# Properties predicted by machine learning for real and hypothetical materials

ML-DFT-r2SCAN run on Be2Zr2C3 (R-3m) finished: electrical resistivity at 300 K = 17.1 micro-ohm cm
ML-DFT-r2SCAN run on CaBaNF (R3m) finished: static k value = 21.4
ML-r²SCAN+rVV10 run on Ca(001) on ZnTiO3(10−14) (ilmenite structure) (remark: this method failed a lab check) finished: ideal work of separation (W_sep) = 2.00 J/m²
ML-r²SCAN+rVV10 run on amorphous Y45P12N29H14 (at.%, 2.615 g/cm3) (remark: a learned potential made the glass) finished: modulus of elasticity in tension = 112 GPa